Surrogate-model predictions

Task: estimate the ML-estimated r2SCAN+rVV10 result for Fd-3m YIr2(111) on P-3m1 Pr2O2S(0001) (remark: this method failed a lab check: work of separation).
Answer: work of separation 1.62 J m-2

Q: What does ML-estimated r2SCAN+rVV10 give for the Tc(101̄0)/CaGe₂O₅(100) interface (remark: this method failed a lab check: work of separation)?
A: The work of separation is 1.79 J m-2.